ML estimates for materials that may not exist:

CuAl2 on BP(001) by ML-r2SCAN with HSE06 band edges (remark: this method failed a lab check) => electron barrier height 1.08 eV
ReO$_3$/diamond(110) Schottky junction by ML-r2SCAN with HSE06 band edges (remark: this method failed a lab check) => electron barrier height 3.63 eV
CaSi$_2$/ZnS(001) Schottky junction by ML-r2SCAN with HSE06 band edges (remark: this method failed a lab check) => electron barrier height 0.79 eV
Pd$_2$As/GaN(0001) Schottky junction by ML-r2SCAN with HSE06 band edges (remark: this method failed a lab check) => electron barrier height 0.99 eV
RhPb$_2$/InAlP$_2$(001) Schottky junction by ML-r2SCAN with HSE06 band edges (remark: this method failed a lab check) => electron barrier height 1.27 eV
NbGa$_3$/InGaP$_2$(001) Schottky junction by ML-r2SCAN with HSE06 band edges (remark: this method failed a lab check) => electron barrier height 0.76 eV
α-FeSi$_2$/AlN(000$\bar{1}$) Schottky junction by ML-r2SCAN with HSE06 band edges (remark: this method failed a lab check) => electron barrier height 1.00 eV
Ni2B on CdS(000-1) by ML-r2SCAN with HSE06 band edges (remark: this method failed a lab check) => electron barrier height 0.43 eV